A fitted model's guesses for real and hypothetical materials:

When Tl2SnSe2 in R-3m, No. 166 is calculated with ML-r2SCAN+rVV10, the estimated band-gap energy is 0.00 eV.

When K8Rb4Sb6S15 (100) in Cm, No. 8 (from the bulk band edges) is calculated with ML-HSE06, the ionisation energy is 4.83 eV.